Surrogate-model predictions

formula & symmetry & case & method & remark & result \\
\hline
beta-gallium oxide & - & Ca on the Ga site adjacent to Ag on the Ga site & estimated hybrid DFT (HSE06) & shallow levels aren't counted & transition level below conduction band (0/-1) 3.1 eV \\
bixbyite indium oxide & - & Te on the O site adjacent to Si on the In site & ML-hybrid DFT (HSE06) & - & binding energy (positive if they attract) (between neutral defects) 0.92 eV \\
diamond-cubic Ge & Fd-3m & F on Ge's site next to interstitial Li & ML-predicted hybrid DFT (HSE06) & - & binding energy (positive if they attract) (F_Ge(-1) + Li_i(+1) → F_Ge–Li_i(0)) 1.13 eV \\
monoclinic hafnium oxide & P2$_{1}$/c, #14 & interstitial C adjacent to Sn on the Hf site & surrogate hybrid DFT (HSE06) & - & binding energy (positive if they attract) (between neutral defects) 0.42 eV \\
zinc-blende indium phosphide & F$\bar{4}$3m, #216 & interstitial Cl adjacent to Fe on the In site & estimated hybrid DFT (HSE06) & - & binding energy (positive if they attract) (Fe_In(-1) + Cl_i(-1) → Fe_In–Cl_i(-2)) 0.14 eV \\
4H-silicon carbide & - & interstitial Cu adjacent to Ge on the Si site & ML-hybrid DFT (HSE06) & - & binding energy (positive if they attract) (Fermi level at mid-gap) 0.09 eV \\
cubic gallium arsenide & - & antisite Ga on the As sublattice adjacent to C on the As site & ML-estimated hybrid DFT (HSE06) & - & binding energy (positive if they attract) (C_As(-1) + Ga_As(-1) → C_As–Ga_As(-2)) -0.11 eV \\
sapphire (alumina) & - & O self-interstitial adjacent to Be on the Al site & surrogate hybrid DFT (HSE06) & shallow levels aren't counted & transition level above valence band (-1/-3) 4.81 eV \\
zircon-type ZrSiO$_{4}$ & - & N on the O site adjacent to Fe on the Zr site & estimated hybrid DFT (HSE06) & - & binding energy (positive if they attract) (Fe_Zr(-2) + N_O(-1) → Fe_Zr–N_O(-3)) -0.77 eV \\
wurtzite gallium nitride & - & P on the N site adjacent to Hf on the Ga site & estimated hybrid DFT (HSE06) & - & binding energy (positive if they attract) (Hf_Ga(+1) + P_N(0) → Hf_Ga–P_N(+1)) -0.22 eV \\
alpha-quartz germanium dioxide & - & O vacancy adjacent to Mn on the Ge site & surrogate hybrid DFT (HSE06) & - & binding energy (positive if they attract) (Mn_Ge(+1) + v_O(+2) → Mn_Ge–v_O(+3)) -0.82 eV \\
β-silicon nitride & - & Se on the N site adjacent to Ga on the Si site & ML-hybrid DFT (HSE06) & shallow levels aren't counted & transition level above valence band (+1/0) 0.17 eV \\
HfZrO4 & Pc & Ti on Zr's site next to Zn on Zr's site, an ordered alloy & surrogate hybrid DFT (HSE06) & - & binding energy (positive if they attract) (Ti_Zr(0) + Zn_Zr(0) → Ti_Zr–Zn_Zr(0)) 0.38 eV \\
InGaZnO$_{4}$ (IGZO) & P2/m, #10 & Ga self-interstitial adjacent to Ag on the Ga site, chemically ordered alloy & ML-hybrid DFT (HSE06) & shallow levels aren't counted & transition level above valence band (+2/+1) 0.21 eV \\
SiO2 & P3221 & Fe migration by the interstitial mechanism, α-quartz, charge 0 & surrogate hybrid DFT (HSE06) & - & migration barrier 0.25 eV \\
HfSiO4 & I41/amd & Re on Hf's site next to Se on O's site & ML-estimated hybrid DFT (HSE06) & - & binding energy (positive if they attract) (Re_Hf(+3) + Se_O(+2) → Re_Hf–Se_O(+5)) -1.66 eV \\
zinc-blende ZnSe & F$\bar{4}$3m, #216 & P on the Zn site adjacent to In on the Zn site & ML-predicted hybrid DFT (HSE06) & - & binding energy (positive if they attract) (Fermi level at mid-gap) -0.16 eV \\
monoclinic zirconia & P2$_{1}$/c, #14 & Zr vacancy adjacent to Sc on the Zr site & estimated hybrid DFT (HSE06) & - & binding energy (positive if they attract) (Sc_Zr(-1) + v_Zr(-1) → Sc_Zr–v_Zr(-2)) 0.04 eV \\
c-boron nitride & - & interstitial Cu adjacent to Ag on the B site & ML-hybrid DFT (HSE06) & shallow levels aren't counted & transition level above valence band (+2/+1) 0.16 eV \\
diamond cubic Si & Fd-3m & Al on Si's site next to interstitial Mn & ML-hybrid DFT (HSE06) & - & binding energy (positive if they attract) (Fermi level at mid-gap) 1.04 eV \\
wurtzite AlN & P63mc & Mn on Al's site next to interstitial O & estimated hybrid DFT (HSE06) & shallow levels aren't counted & transition level above valence band (-2/-3) 4.11 eV \\
zinc-blende GaP & F-43m & C on P's site next to Te on P's site & surrogate hybrid DFT (HSE06) & - & binding energy (positive if they attract) (C_P(-1) + Te_P(+1) → C_P–Te_P(0)) 0.46 eV \\
molybdenite (molybdenum disulfide) & P6$_{3}$/mmc, #194 & Nb on the Mo site adjacent to Ge on the Mo site & surrogate hybrid DFT (HSE06) & - & binding energy (positive if they attract) (Fermi level at the valence band's top) -0.07 eV \\
hexagonal lanthanum oxide & P$\bar{3}$m1, #164 & N on the O site adjacent to C on the La site & ML-predicted hybrid DFT (HSE06) & shallow levels aren't counted & transition level above valence band (-2/-4) 4.33 eV \\
bixbyite yttrium oxide & - & interstitial N adjacent to interstitial H & estimated hybrid DFT (HSE06) & - & binding energy (positive if they attract) (H_i(+1) + N_i(+3) → H_i–N_i(+4)) -0.64 eV \\
wurtzite beryllium oxide & - & interstitial Fe adjacent to Zn on the Be site & ML-predicted hybrid DFT (HSE06) & shallow levels aren't counted & transition level above valence band (+2/+1) 3.42 eV \\
fluorite-type calcium fluoride & Fm$\bar{3}$m, #225 & Sn$_{i}$ diffusion, q=+4 & ML-DFT (r2SCAN) & - & migration barrier 2.83 eV \\
zinc-blende AlAs & F-43m & interstitial Cr next to interstitial H & estimated hybrid DFT (HSE06) & - & binding energy (positive if they attract) (Cr_i(0) + H_i(+1) → Cr_i–H_i(+1)) 1.29 eV \\